formula & space group & functional & r2SCAN gap with the coupling [eV] \\
\hline
Cs$_4$TlCuO$_2$Se & P4/mmm & ML-r2SCAN + spin-orbit coupling & 0.8 \\
C6H4MgN2O5 & P21/c & ML-r2SCAN + spin-orbit coupling & 3.3 \\